Estimated by a model fitted to DFT

| Crystal | Symmetry | Case | Functional | Remark | Result |
|---|---|---|---|---|---|
| zinc oxide (ZnO) | - | P_O–Nb_Zn pair | estimated HSE06 hybrid DFT | - | binding energy Eb ((Nb_Zn–P_O)^••• formed from Nb_Zn^••• + P_O^×, isolated defects minus complex) 0.65 eV |
| sinoite (disilicon dinitride oxide) | - | O_i–Y_Si pair | ML-estimated HSE06 hybrid DFT | shallow levels aren't counted | (2+/+) defect level below the bottom of the conduction band 6.43 eV |
| monoclinic ZrO2 | P21/c | Ta on Zr's site next to Zn on Zr's site | ML-predicted HSE06 hybrid DFT | shallow levels aren't counted | (−/2−) defect level above the top of the valence band 4.99 eV |
| monoclinic hafnium oxide | P2_1/c, no. 14 | Be_i–Li_Hf pair | ML-predicted HSE06 hybrid DFT | - | binding energy Eb ((Li_Hf–Be_i)^•• formed from Li_Hf^× + Be_i^••, isolated defects minus complex) 0.99 eV |
| hexagonal titanium (Ti) | P6_3/mmc, no. 194 | Sc–vacancy pair moving on the Ti sublattice, hcp | ML-r2SCAN meta-GGA | - | migration barrier 0.71 eV |
| bromellite (beryllium oxide) | - | Si_Be–Li_Be pair | ML-estimated HSE06 hybrid DFT | shallow levels aren't counted | (+/−) defect level above the top of the valence band 6.9 eV |
| zinc telluride (ZnTe) | - | Se–vacancy pair moving on the Te sublattice, charge state +2 | ML-estimated HSE06 hybrid DFT | - | migration barrier 1.51 eV |
| aluminum arsenide (AlAs) | - | migration of the Zr interstitial, charge state +1 | surrogate HSE06 hybrid DFT | - | migration barrier 2.21 eV |
| beta-gallium oxide | - | Sn_Ga–Cd_Ga pair | ML-HSE06 hybrid DFT | - | binding energy Eb (neutral pair from neutral constituents, isolated defects minus complex) 3.71 eV |
| α-Al2O3 | R-3c | Ga on Al's site next to interstitial vanadium (V, which isn't a vacancy) | surrogate HSE06 hybrid DFT | shallow levels aren't counted | (3+/2+) defect level above the top of the valence band 2.26 eV |
| 4H-silicon carbide | P6_3mc, no. 186 | P_Si–In_Si pair | ML-HSE06 hybrid DFT | - | binding energy Eb (neutral pair from neutral constituents, isolated defects minus complex) 3.3 eV |
| indium phosphide (InP) | - | Fe_i–Nb_In pair | surrogate HSE06 hybrid DFT | - | binding energy Eb ((Nb_In–Fe_i)^••• formed from Nb_In^•• + Fe_i^•, isolated defects minus complex) -0.54 eV |